ML-HSE06 hybrid DFT predicts that InBePSe (P-1) has an electronic permittivity of 7.41.
ML-r2SCAN meta-GGA predicts that LaSeF (Cmcm) has a formation energy of -3.30 eV per atom.
ML-HSE06 hybrid DFT gives InSiGeS5 (P-31m) a static dielectric constant of 9.7.
ML-r2SCAN meta-GGA gives LaNpRa2O6 (C2/c) an estimated band gap of 1.16 eV.